# Neural-network predictions for possibly hypothetical materials (not first-principles results)

| Compound | Space group | System | Theory | Median phonon lifetime (heat-carrying modes) [ps] |
|---|---|---|---|---|
| SrMn(AsO₄)₂ | P-3, no. 147 | for T = 300 K | ML-r²SCAN+U | 0.85 |